ML-r²SCAN+rVV10 gives the Rb2TeCl6(110) (Fm-3m)/Ba2TiO4(10-1) (P2_1/c) interface (remark: this method failed a lab check) an interfacial work of separation of 0.57 J/m^2.
ML-r²SCAN+rVV10 predicts that P-3m1 BaMg2Bi2(0001) on Pbam Y2Al4O9(001) (remark: this method failed a lab check) has an interfacial work of separation of 1.20 J/m^2.
ML-r²SCAN+rVV10 gives the LaMg3(100) (Fm-3m)/W2B(211) (I4/mcm) interface (remark: this method failed a lab check) an interfacial work of separation of 3.02 J/m^2.
ML-r²SCAN+rVV10 predicts that the LaYO3(100) (Pnma)/Ga2O3(10-11) (R-3c) interface (remark: this method failed a lab check) has an interfacial work of separation of 2.22 J/m^2.
ML-r²SCAN+rVV10 gives the In(101) (I4/mmm)/Ta3Al2C(100) (P4_132) interface, fit 4 (remark: this method failed a lab check) an interfacial work of separation of 2.53 J/m^2.
ML-r²SCAN+rVV10 predicts that the SiO2(101) (I-42d)/Cu2ZnGeSe4(101) (I-42m) interface (remark: this method failed a lab check) has an interfacial work of separation of 1.51 J/m^2.
ML-r²SCAN+rVV10 predicts that the GaF3(01-12) (R-3c)/TaN(100) (Fm-3m) interface (remark: this method failed a lab check) has an interfacial work of separation of 1.64 J/m^2.
ML-r²SCAN+rVV10 predicts that the Pr(0001) (P6_3/mmc)/ZrSiSe(001) (P4/nmm) interface (remark: this method failed a lab check) has an interfacial work of separation of 1.86 J/m^2.
ML-r²SCAN+rVV10 predicts that the Cu3TaS4(110) (P-43m)/TaON(111) (P2_1/c) interface (remark: this method failed a lab check) has an interfacial work of separation of 0.85 J/m^2.
ML-r²SCAN+rVV10 gives P4/mbm RbAlF4(001) on Pm-3m LaAlO3(110) (remark: this method failed a lab check) an interfacial work of separation of 0.26 J/m^2.
ML-r²SCAN+rVV10 predicts that Im-3 IrP3(100) on I-4m2 KGa3(112) (remark: this method failed a lab check) has an interfacial work of separation of 1.85 J/m^2.
ML-r²SCAN+rVV10 gives the Th(111) (Fm-3m)/CrCl3(0001) (R-3) interface (remark: this method failed a lab check) an interfacial work of separation of 1.44 J/m^2.
ML-r²SCAN+rVV10 predicts that the MgPdF6(0001) (R-3)/Nb2O5(100) (C2/c) interface (remark: this method failed a lab check) has an interfacial work of separation of 0.86 J/m^2.
ML-r²SCAN+rVV10 predicts that the SrO(100) (Fm-3m)/InGaZnO4(11-20) (R3m) interface (remark: this method failed a lab check) has an interfacial work of separation of 1.19 J/m^2.
ML-r²SCAN+rVV10 gives the Co2MnAl(111) (Fm-3m)/Cs2PbCl6(100) (Fm-3m) interface (remark: this method failed a lab check) an interfacial work of separation of 1.02 J/m^2.
ML-r²SCAN+rVV10 gives P-3m1 Tm2O2S(0001) on P42/mnm TiO2(100), fit 3 (remark: this method failed a lab check) an interfacial work of separation of 1.07 J/m^2.